These calculated values have been blurred a little, so none is exact.

Estimated metastable (2+/+) defect level above the top of the valence band for a titanium–nitrogen defect pair (Ti_{Hf}–N_{O}) in HfO2 (hafnium oxide) (Pca2_1) (approximate PBE0): about 2.51 eV.
Estimated metastable (0/−) defect level above the top of the valence band for a hydrogen–oxygen defect pair (H_{i}–O_{C}) in 4H-silicon carbide (P6_3mc) (approximate r²SCAN): 2.6 eV.
As for a nitrogen–fluorine defect pair (N_{C}–F_{C}) in 4H-silicon carbide, the metastable (2+/+) defect level above the top of the valence band with approximate HSE comes out at about 2.71 eV.
The short answer is that the approximate HSE metastable (2−/3−) defect level above the top of the valence band for a strontium–tin defect pair (Sr_{Hf}–Sn_{Hf}) in baddeleyite-type hafnium oxide is 5.5 eV.
This section concerns N on O's site in monoclinic HfO2 (P21/c), whose metastable (3+/2+) defect level above the top of the valence band in approximate r²SCAN is about 0.4 eV.
The metastable (+/0) defect level above the top of the valence band that approximate r²SCAN assigns to a phosphorus–nitrogen defect pair (P_{In}–N_{P}) in ZB indium phosphide is about 0.1 eV.
With approximate HSE, the metastable (0/−) defect level above the top of the valence band for F on O's site next to a vacancy of Zr in ZrSiO4 (I41/amd) is about 0.79 eV.
Modelling a gallium–gallium defect pair (Ga_{Zr}–Ga_{Zr}) in m-zirconia with approximate r²SCAN, one finds that the metastable (0/−) defect level above the top of the valence band is about 1.58 eV.
The approximate HSE data give the metastable (+/0) defect level above the top of the valence band for a vacancy–tungsten defect pair (V_{Hf}–W_{Hf}) in ordered Hf0.5Zr0.5O2 (Pc, ordered alloy) (remark: the host may rearrange around W_Hf–v_Hf(+1); W_Hf–v_Hf can rearrange into a lower defect; a level of W_Hf–v_Hf may be missing) as 1.58 eV.
The metastable (0/−) defect level above the top of the valence band for a hydrogen–magnesium defect pair (H_{i}–Mg_{Al}) in theta-alumina, according to approximate HSE, is 5.76 eV.
Applied to N on O's site next to Sc on Hf's site in HfZrO4 (Pc, an ordered alloy), approximate HSE gives the metastable (−/2−) defect level above the top of the valence band as about 2.40 eV.
With exchange and correlation described by approximate r²SCAN, the metastable (6+/5+) defect level above the top of the valence band for a vacancy–carbon defect pair (V_{O}–C_{O}) in beta-gallium oxide (C2/m) (remark: C_O–v_O(+6) may not be converged; the host may rearrange around C_O–v_O(+6)) is 0.40 eV.
If you need the metastable (+/0) defect level above the top of the valence band for an yttrium–carbon defect pair (Y_{Al}–C_{N}) in wurtzite aluminum nitride, approximate r²SCAN gives -0.40 eV.
We consider a tin–barium defect pair (Sn_{Hf}–Ba_{Hf}) in m-hafnium oxide (remark: some electrons of Ba_Hf–Sn_Hf(-4) may be the host's own; the host may rearrange around Ba_Hf–Sn_Hf(-4)), for which the approximate HSE metastable (3−/4−) defect level above the top of the valence band is about 5.35 eV.
The approximate HSE prediction for the metastable (0/−) defect level above the top of the valence band of Al on Ti's site in tetragonal SrTiO3 (I4/mcm) (remark: sensitive to the host's soft mode; the perfect host can distort, which the reference lacks) is about 0.4 eV.
Here the metastable (3+/2+) defect level above the top of the valence band for a tin–fluorine defect pair (Sn_{Zn}–F_{O}) in wurtzite zinc oxide is given by approximate r²SCAN as 0.36 eV.
With the approximate r²SCAN functional, the metastable (0/−) defect level above the top of the valence band for Li on Zn's site next to a vacancy of O in wurtzite ZnO (P63mc) works out to 0.4 eV.
